Approximate values from a learned model for possibly hypothetical materials

With ML-DFT-r2SCAN, we obtain for Y2Cu4InAl3 [P-4m2] a width of hyperbolic range of 0.00 eV.